Output of a DFT surrogate for materials that may not exist.

Formula  Symmetry  Theory  E_vac − EF [eV]
rhombohedral Ru7Ti6Ga (02-21) surface  R-3, #148  ML-r2SCAN meta-GGA  3.90